Learned estimates of DFT results for possibly hypothetical materials (not simulated directly)

Q: What does ML-r²SCAN with HSE06 band edges give for a B interstitial in SrCd₃B₈O₁₆ (space group #173) (growth conditions most conducive to defect formation) (remark: further charges may be stable)?
A: The E_form (E_F at midgap) is 3.36 eV.

Q: What does ML-DFT-r2SCAN give for the Au₂Bi/BeTe(001) metal-semiconductor junction?
A: The interfacial energy γ is 0.40 J/m^2.